Surrogate-model predictions

ML-r2SCAN+rVV10 predicts that a cubic OsSi(110)/cubic RuSi(110) stack has a work of separation of 5.6 J/m².

ML-r2SCAN+rVV10 predicts that an orthorhombic FeP2(101)/trigonal MgBe2N2(10-11) stack has a work of separation of 0.9 J/m².

ML-r2SCAN+rVV10 gives Y(0001) on MgTiO3(10−14) (ilmenite structure) (remark: this method failed a lab check: a work of adhesion's change between two substrates) a work of separation of 1.9 J/m².

ML-r2SCAN+rVV10 gives Ce(111) on In2O3(0001) (corundum structure) (remark: this method failed a lab check: a work of adhesion's change between two substrates) a work of separation of 3 J/m².

ML-r2SCAN+rVV10 gives a tetragonal BaTiO3(100)/cubic AlP(110) stack a work of separation of 1.1 J/m².

ML-r2SCAN+rVV10 predicts that a hexagonal WC(10-10)/rhombohedral RbDyS2(0001) stack (remark: this method failed a lab check: work of separation) has a work of separation of 0.4 J/m².

ML-r2SCAN+rVV10 gives an orthorhombic Ir2Si(010)/tetragonal ZrO2(001) stack (remark: this method failed a lab check: work of separation) a work of separation of 1.4 J/m².

ML-r2SCAN+rVV10 predicts that a tetragonal Hf5Te4(100)/C15 LuIr2(100) stack has a work of separation of 2.1 J/m².